# Values estimated by a neural network

When Ge₃Hg₄In₂Se₁₂ (C2/c) is calculated with ML-HSE06, the electronic contribution to the dielectric constant is 7.88. We ran ML-r²SCAN on H₇Mg₂Y (P4₁2₁2) and found that its electronic contribution to the dielectric constant is 5.21. When As₆F₃₆SnSr₂ (Pnna) is calculated with ML-r2SCAN and r2SCAN+rVV10, the electronic contribution to the dielectric constant is 2.00. When NaLu2Zn3InAg2O9 (C2221) is calculated with ML-r²SCAN, the r2SCAN electronic dielectric constant is 4.52. We ran ML-r2SCAN+U and HSE06 on CrF₆Fr₂Na (Fm3̄m) and found that its electronic contribution to the dielectric constant is 2.39. We ran ML-r²SCAN on Cd₃KO₄Rb (Cm) and found that its r2SCAN electronic dielectric constant is 4.24. When Br₆CsK₂La (R3) is calculated with ML-r²SCAN, the r2SCAN electronic dielectric constant is 2.61. We ran ML-HSE06 on Al₂BaF₄O₂ (I4/mmm) and found that its electronic contribution to the dielectric constant is 2.53. When Ga2SiS (I-42d) is calculated with ML-HSE06, the electronic contribution to the dielectric constant is 9.6. When Cl₂HgSb₂Se₂ (C2/m) is calculated with ML-r²SCAN, the r2SCAN electronic dielectric constant is 9.8. We ran ML-HSE06 on FLaSe (P4/nmm) and found that its electronic contribution to the dielectric constant is 5.56. When P₆Se₂₅Sr₁₀ (P6̄) is calculated with ML-HSE06, the electronic contribution to the dielectric constant is 5.71. We ran ML-PBE0 on Ba₂Nb₃O₁₀Rb (R3) and found that its electronic contribution to the dielectric constant is 4.15. We ran ML-r²SCAN on LaCoO3 (R3c) and found that its electronic contribution to the dielectric constant is 8.7. When Cd₃S₂Se (Cc) is calculated with ML-r2SCANh, the electronic contribution to the dielectric constant is 5.49. When CaMnSiO4(OH) (P212121) is calculated with ML-r2SCAN+U and HSE06, the electronic contribution to the dielectric constant is 3.43. We ran ML-r²SCAN on CrCuO₄ (I4₁/a) and found that its r2SCAN electronic dielectric constant is 6.65. We ran ML-r2SCAN and r2SCAN+rVV10 on RbErS2 (R-3m) and found that its electronic contribution to the dielectric constant is 4.49. When Cr₄F₂₆Sn₃VZn₃ (C2/m) is calculated with ML-HSE06, the electronic contribution to the dielectric constant is 2.59. When BiFO₂Zn (P4mm) is calculated with ML-HSE06, the electronic contribution to the dielectric constant is 3.96. When Be₈Cd₃Mg₂Te₁₉ (C2/c) is calculated with ML-r²SCAN, the r2SCAN electronic dielectric constant is 8.6. We ran ML-HSE06, on the structure from r2SCAN+rVV10 on Ge₂In₂O₇ (C2/m) and found that its high-frequency dielectric constant (HSE06) is 3.43. When PbC10P2H8Br2 (C2/m) is calculated with ML-HSE06, the electronic contribution to the dielectric constant is 3.80. We ran ML-HSE06 on NdGdSe2Br2 (R-3m) and found that its electronic contribution to the dielectric constant is 4.65.